Within ML-r2SCAN, NaNd2CuS4 (space group Cmcm) is found to have a total (electronic + ionic) dielectric constant of 16.3. Within ML-r²SCAN and r²SCAN+rVV10, BiBr6Ga (space group P-1) is found to have a total (electronic + ionic) dielectric constant of 8.8. Y4Ag4Te3F22 (space group P4mm) was studied in ML-PBEsol+U, where its total (electronic + ionic) dielectric constant equals 9.1. Cl4Pd (space group I4/mmm) was studied in ML-r²SCAN and r²SCAN+rVV10, where its total (electronic + ionic) dielectric constant equals 12.3.